Rough figures, taken from calculations and perturbed at random

α-Al2O3, complex formed by a C-on-O substitution and a Hf-on-Al substitution
functional: approximate HSE
(3+/2+) thermodynamic transition level above the valence band edge: 1.94 eV

monoclinic HfO2 (space group P21/c), complex formed by an Al-on-Hf substitution and a Si-on-Hf substitution
functional: approximate HSE
binding energy of the complex (energy released on pairing) for (Al_Hf–Si_Hf)⁻ from Al_Hf⁻ + Si_Hf⁰: 0.6 eV

GaN, complex formed by a B-on-Ga substitution and a Si-on-Ga substitution
functional: approximate HSE
binding energy of the complex (energy released on pairing) for (B_Ga–Si_Ga)⁺ from B_Ga⁰ + Si_Ga⁺: -0.09 eV

α-quartz GeO2 (space group P3121), Be diffusing interstitially, +2 charge state
functional: approximate r²SCAN
migration barrier E_m in the [0 0 1] direction: 0.71 eV